Surrogate-model predictions

[ML-estimated r²SCAN+rVV10] Pm-3m TbHg(110) on Fm-3m SnF3(110) (remark: this method failed a lab check: work of separation): work of separation = 2.79 J m⁻²
[ML-estimated r²SCAN+rVV10] P63/mcm Sc5Ge3(10-10) on Pnma GdScO3(001) (remark: this method failed a lab check: work of separation): work of separation = 2.45 J m⁻²
[ML-estimated r²SCAN+rVV10] cubic Al(100) on top of tetragonal AgAlTe2(110) (remark: this method failed a lab check: work of separation): work of separation = 0.61 J m⁻²
[ML-estimated r²SCAN+rVV10] tetragonal TaRu(110) on top of hexagonal AuSn(10-10): work of separation = 2.73 J m⁻²
[ML-estimated r²SCAN+rVV10] cubic Mg2Si(111) on top of hexagonal BN(0001): work of separation = 0.37 J m⁻²
[ML-estimated r²SCAN+rVV10] TiAl(101) on top of YSi(010) (remark: this method has passed no lab check, and failed one on pairs that react): work of separation = 2.04 J m⁻²
[ML-estimated r²SCAN+rVV10] P63/mmc Ho(0001) on P4/ncc Sr3SiO5(101) (remark: this method failed a lab check: work of separation): work of separation = 1.92 J m⁻²
[ML-estimated r²SCAN+rVV10] hexagonal CdBr2(0001) [4H polytype] on top of trigonal Ge2As2Te5(0001): work of separation = 0.26 J m⁻²
[ML-estimated r²SCAN+rVV10] Pt(111) on top of MoN-terminated MoN(11−20) (remark: this method has passed no lab check, and failed one on pairs that react): work of separation = 3.62 J m⁻²
[ML-estimated r²SCAN+rVV10] rhombohedral Bi(0001) on top of orthorhombic BaGeO3(001) (remark: this method failed a lab check: work of separation): work of separation = 0.3 J m⁻²
[ML-estimated r²SCAN+rVV10] orthorhombic FeAl6(111) on top of cubic Au(110): work of separation = 2.86 J m⁻²
[ML-estimated r²SCAN+rVV10] hexagonal LiO(0001) on top of trigonal SrZn2As2(10-11): work of separation = 0.9 J m⁻²
[ML-estimated r²SCAN+rVV10] tetragonal FePt(101) on top of hexagonal WSe2(0001) (remark: this method failed a lab check: work of separation): work of separation = 0.68 J m⁻²
[ML-estimated r²SCAN+rVV10] tetragonal SnO2(101) on top of orthorhombic Si2N2O(100): work of separation = 3.36 J m⁻²
[ML-estimated r²SCAN+rVV10] hexagonal Ti2AlC(0001) on top of hexagonal MnTe(10-12) (remark: this method failed a lab check: work of separation): work of separation = 2.49 J m⁻²
[ML-estimated r²SCAN+rVV10] cubic PrH2(110) on top of cubic Ta(111): work of separation = 2.5 J m⁻²
[ML-estimated r²SCAN+rVV10] monoclinic TaAs2(20-1) on top of cubic Cr(110): work of separation = 3.24 J m⁻²
[ML-estimated r²SCAN+rVV10] cubic NbRh3(100) on top of cubic RbI(100) (remark: this method failed a lab check: work of separation): work of separation = 0.84 J m⁻²
[ML-estimated r²SCAN+rVV10] Pna21 BiInO3(010) on Fm-3m SrCl2(110): work of separation = 0.79 J m⁻²
[ML-estimated r²SCAN+rVV10] cubic Rb2S(111) on top of rhombohedral ZnPdF6(01-12): work of separation = 1.23 J m⁻²
[ML-estimated r²SCAN+rVV10] tetragonal W2B(001) on top of orthorhombic NiSb2(010): work of separation = 2.83 J m⁻²
[ML-estimated r²SCAN+rVV10] tetragonal MnPt(110) on top of tetragonal CdSiAs2(110) (remark: this method failed a lab check: work of separation): work of separation = 2.05 J m⁻²
[ML-estimated r²SCAN+rVV10] cubic HoRh(111) on top of hexagonal Ru(10-11): work of separation = 4.01 J m⁻²
[ML-estimated r²SCAN+rVV10] tetragonal BaNb7O9(001) on top of hexagonal Li3P(0001) (remark: this method failed a lab check: work of separation): work of separation = 1.22 J m⁻²